Estimates, from a fitted model

# ML-estimated ΔH_f [eV per atom]
Cs2MoBr6 = -1.39
CdFeGeClO4 = -1.64
Na2Ti3Sn11 = -0.28
NiH2 (nickel dihydride) = 0.01
AgBr2 = -0.36
EuZn2SbP3 = -0.61
Se8Te3 = -0.01
TiMnSi = -0.66
Hf2Ga5 = -0.47
RbSe4 (No. 57) = -0.46
K6As2PdSe10 = -0.81
Co3B3N5 = -0.48
Sn3S = -0.28
K3BH6 = -0.36
ZrPd5 = -0.55
Ca3TeO6 (calcium orthotellurate) = -2.73
Zn2Sn = -0.01
BaAs6 = -0.39
CaNb2 = 0.09
InPd2 = -0.58
ScGaCo2 = -0.47
Y3Si2HN6 = -1.52
Hg3N2 = 0.44
CaS2 (calcium disulfide) = -1.64